compound & space group & functional & density [g/cm³] \\
\hline
Y$_3$MgO (yttrium magnesium oxide) & Pm$\bar{3}$m & ML-r2SCAN+rVV10 & 4.54 \\